Learned estimates of DFT results for known or invented materials (not simulated directly)

[ML-r²SCAN with HSE06 band edges] ordered Ga₀.₅Al₀.₅P (I4̄2d), point defect Si(Al), in the growth that favours it most (remark: further charges may be stable): formation energy (EF = Eg/2) = 0.01 eV
[ML-HSE06 with spin–orbit coupling] Al0.875Ga0.125P/GaAs on In0.3125Ga0.6875As(001) (remark: this method failed a lab check): conduction-band offset (GaAs minus Al₀.₈₇₅Ga₀.₁₂₅P) = 0.11 eV
[ML-r2SCAN] Na2TlNdO4 (P2/m): mh = 2.42 m_0
[ML-r2SCAN] La3In on CdSe(10-10): interfacial energy = -2.84 J m-2
[ML-r²SCAN+rVV10 with HSE06 band edges] ZrSi(010) contact to Mg₂NF(001) (remark: this method failed a lab check): Ec − EF at the interface = 1.66 eV
[ML-r2SCAN] MnPdAl₂ (P4/mmm), (118) surface: surface formation energy = 1.61 J m-2
[ML-r²SCAN, quasi-harmonic to first order] Li₃InHg₂Pb₆ (P3̄1m): r2SCAN-calculated average linear thermal expansivity at T = 300 K = 27.5 ppm/°C
[ML-r2SCAN] SrTi2V2O6 (I4/mmm): bulk elastic modulus = 167 GPa